| crystal | space group | case | functional | remark | ionization energy [eV] |
|---|---|---|---|---|---|
| Mg$_{3}$(AsO$_{4}$)$_{2}$ | P2$_{1}$/c, No. 14 | (001)-oriented surface, from the bulk band edges | ML-r²SCAN | - | 7.4 |
| Ag2BeSnS4 | I-42m | (102) surface, from the bulk band edges | ML-r2SCAN+rVV10 | - | 5.8 |
| S$_{14}$H$_{16}$N$_{2}$O$_{8}$Ba | P-1, No. 2 | (010)-oriented surface, from the bulk band edges | ML-r2SCAN+rVV10 | - | 5.8 |
| Cd2NiSe3 | Imm2 | (010) surface, from the bulk band edges | ML-HSE | - | 6.3 |
| Y5BiTe6P2S6 | P-1 | (011) surface, from the bulk band edges | ML-r²SCAN | - | 5.5 |
| orthorhombic Ba2AlSbS5 | Pnma | (011) facet, from the bulk band edges | ML-HSE | - | 5.2 |
| RbBaVS$_{4}$ | P2$_{1}$/m, No. 11 | (100)-oriented surface, from the bulk band edges | ML-HSE | - | 5.6 |
| TbO(ORb) | P2$_{1}$/m, No. 11 | (001)-oriented surface, from the bulk band edges | ML-HSE | 4f levels left out | 2.6 |
| CsRuClO$_{6}$ | P-1, No. 2 | (010)-oriented surface, from the bulk band edges | ML-r²SCAN | - | 5.5 |
| Ag$_{2}$ZnGeTeS$_{3}$ | Cm, No. 8 | (010)-oriented surface, from the bulk band edges | ML-HSE | - | 6.0 |
| Gd$_{4}$TiO$_{4}$Se$_{4}$ | C2/m, No. 12 | (20-1)-oriented surface, from the bulk band edges | ML-r²SCAN | - | 5.7 |
| Ba$_{2}$MgBiAs | Cmc2$_{1}$, No. 36 | (100)-oriented surface, from the bulk band edges | ML-HSE | - | 3.6 |
| PbAs2Se4 | R-3m | (10-17) surface, from the bulk band edges | ML-HSE | - | 5.1 |
| CaH4Pb3Cl4O4 | R3c | (11-20) surface, from the bulk band edges | ML-r²SCAN | - | 6.6 |
| Na$_{3}$LiW$_{2}$Mo$_{4}$Se$_{8}$ | P-1, No. 2 | (2-21)-oriented surface, from the bulk band edges | ML-r²SCAN | - | 4.2 |
| BaCa$_{2}$Te$_{3}$ | P-3m1, No. 164 | (01-12)-oriented surface, from the bulk band edges | ML-HSE | - | 4.7 |